Estimates, from a fitted model

Columns: ML-estimated bandgap [electronvolts]; ML-estimated modulus of compression [GPa]; ML-estimated enthalpy of formation [eV atom⁻¹]; ML-estimated thermal conductivity [W/(cm K)]; ML-estimated Young's modulus [gigapascals]
CsScCl4: 5.1 17.2 -2.4 0.0102 25.2
AlNiCl4: 3.2 16.1 -1.4 0.0171 24.2
Rb2TeI2Br4: 1.7 14.7 -1.0 0.00444 17.8
Ba2GaSbS5 [No. 36]: 2.6 40.3 -1.5 0.0085 52
LiScP2S6: 2.6 27.4 -1.0 0.0188 38.6
Ag0.635Ga0.62Ge0.375S1.9O0.1: 2.7 46.8 -0.64 0.0063 53
Tl2Ru0.08Mn1.92S3O12: 3.5 36.1 -1.6 0.0152 49.9
YbGaO3: 3.9 192 -3.0 0.060 231
HgGd4As4Te: 0.51 65 -1.3 0.0120 85
Sr3CoCNCl2: 1.2 49.2 -1.4 0.0156 62
CsPb2Cl0.96Br4.04: 3.8 13.9 -1.3 0.00292 19.2
GdKZnP2: 1.4 47.4 -1.0 0.0255 74
RbSmSnSe4: 1.9 21.6 -1.3 0.0079 30.9
Yb2HfS5: 1.6 79 -2.1 0.0154 98
GaAs0.99N0.01: 1.3 74 -0.40 0.222 112
K3NaInBr7: 3.8 14.5 -1.7 0.00499 18.2